Estimates from a network trained on simulations for real and hypothetical materials:

[ML-r2SCAN] Au1 La1 O2 (space group R-3m, rhombohedral), (10-17) surface, from the bulk band edges: IP = 4.72 eV
[ML-r2SCAN+rVV10] cubic LaMg2 (100) deposited on β-ThCl4 (101) (remark: this method failed a lab check): W_sep = 0.70 J/m2
[ML-HSE06 + spin-orbit coupling] In0.9375Ga0.0625As/Al0.625Ga0.375As0.5625Sb0.4375 on InP(110) (remark: this method failed a lab check): conduction band step from In0.9375Ga0.0625As to Al0.625Ga0.375As0.5625Sb0.4375 = 1.08 eV
[ML-r2SCAN] As5 B3 Mo1 (space group P3m1, trigonal) (remark: without LO-TO splitting): ω_max(Γ) = 701 1/cm
[an ML model of a learned potential] amorphous Se80Y20 oxynitride with 7% N: density ρ = 3.92 g/cm^3
[ML-r2SCAN on a learned potential's paths] Co4 Ga2 Ge1 Sc9 (space group R3m, rhombohedral), vacancy-mediated Ga self-diffusion, path: the easiest: migration energy ΔE_m = 1.93 eV
[ML-r2SCAN] Ba2AlO2(BO3) (space group Pbam), (111) surface: IP = 4.12 eV
[ML-r2SCAN+rVV10 and HSE06] Ca1 Cl6 Pu1 Rb1 (space group P-31c, trigonal): electronic dielectric constant = 2.48
[ML-r2SCAN+rVV10] TaC (100)/ML MoSSe (Se side down) junction: unrelaxed work of separation W_sep = 0.64 J/m2
[ML-r2SCAN] F4 Fr1 Sc1 (space group Cmcm, orthorhombic), Sc–Fr antisite pair, charge: 0: energy cost of swapping two nearby atoms = 3.83 eV
[ML-r2SCAN+rVV10 with HSE06 band edges] ordered K0.5Na1.5AgP (space group Pm, monoclinic), vacancy on the Ag sublattice (VAg) (remark: further charges may be stable): ε(+1/0) − E_v = 0.46 eV
[ML-r2SCAN] RbZrIO6 (space group P312): formation enthalpy = -1.74 eV atom⁻¹
[ML-HSE06] Ce1 Ir1 O3 (space group Cmcm, orthorhombic): estimated energy gap = 0.83 eV
[ML-r2SCAN] ordered Mg0.25Cd0.5Hg0.25S (space group Pc, monoclinic): electron band mass = 0.198 mₑ
[ML-HSE06] Lu1 O9 Ta3 (space group P2_1/m, monoclinic), (10-2) surface, from the bulk band edges: IP = 8.74 eV
[ML-r2SCAN] Au3 P11 (space group Cm, monoclinic), calculated at 300 K: κ_lat without phonon-isotope scattering = 0.85 W/m·K
[ML-r2SCAN+rVV10] Ge1 Li1 S2 (space group R-3m, rhombohedral): shear modulus of elasticity = 39.0 GPa
[ML-r2SCAN+rVV10] Cu2Al2SeS3 (space group C2): shear modulus of elasticity = 35.9 GPa
[ML-r2SCAN with HSE06 band edges] ordered AgSn0.5Ge0.5S2 (space group Pmn2_1, orthorhombic), Cu at the Sn position (CuSn), at the defect's most favorable μ limit (remark: further charges may be stable): defect formation energy with E_F halfway between the VBM and CBM = 0.43 eV
[ML-r2SCAN+rVV10 with HSE06 band edges] pyrochlore Bi2Ir2O7 (111)/rock-salt MgO (100) interface (remark: this method failed a lab check): electron barrier height = 3.86 eV
[ML-r2SCAN on a learned potential's paths] N3 Sc2 Zr2 (space group Imm2, orthorhombic), vacancy-mediated N self-diffusion, path: the easiest: migration energy ΔE_m = 3.17 eV
[ML-r2SCAN+rVV10] Hg1 Mn1 S1 Se1 (space group R3m, rhombohedral): electron band mass = 0.249 mₑ
[ML-r2SCAN] crystalline Zr3HfN4/amorphous ZrO2 gate stack, with 2 O/nm² at the interface (remark: a learned potential made the glass): unrelaxed work of separation = 4.36 J/m2
[ML-r2SCAN+U] ordered PbZr0.125Ti1.875O6 (space group Cm, monoclinic): estimated energy gap = 1.67 eV